Surrogate-model predictions

[ML-predicted HSE06] monoclinic HfO2 (space group P21/c), extra F atom between lattice sites immediately neighbouring a single Nb atom replacing Hf: binding energy (positive if they attract) (Nb_Hf(-1) + F_i(-1) → Nb_Hf–F_i(-2)) = -0.03 eV